{"formula": "amorphous Mg0.5Y0.5O1.07N0.12 on top of Ge", "xc": "ML-r2SCAN with hybrid band edges", "remark": "a learned potential made the glass; this method failed a lab check", "electron barrier [eV]": 2.16}